Machine-learning estimates for known or invented materials.

Crystal	Space group	Case	Functional	Remark	Result
Cs1 K1 Pt1 Se2	No. 44	-	ML-r2SCAN+rVV10	without LO-TO splitting	highest phonon wavenumber at q = 0 (without LO–TO splitting) 226 cm^-1
La1 N8 Ti7	No. 225	-	ML-DFT-r2SCAN	-	modulus of rigidity 156 GPa
Al3 Ba3 Zn8	No. 71	-	ML-DFT-r2SCAN	-	estimated VBM–CBM gap 0.00 eV
SrHfO3/KTaxSb1−xO3 (x = 0.25) heterostructure, (001) orientation, at the in-plane lattice constant of KTa0.5Sb0.5O3	-	-	an ML model of a dielectric-dependent hybrid+SOC	this method failed a lab check	electron barrier from the first layer into the second layer -3.53 eV
DyNiAl2	Cmcm	(010) surface	ML-DFT-r2SCAN	-	E_surf 1.47 J m-2
Al2O3 covered by largely disordered LuHf	-	-	ML-DFT-r2SCAN	a learned potential made the glass; this method failed a lab check	effective metal work function 3.36 eV
P6_3/mmc GaSe(0001) grown on P6_3/mmc Zr(0001)	-	-	ML-r2SCAN+rVV10	this method failed a lab check	separation work 2.06 J m-2
La3 Pt2 Si4 Zn2	No. 71	neutral silicon-site vacancy (V_Si), Si-rich	ML-DFT-r2SCAN	-	defect formation enthalpy ΔHf 2.15 eV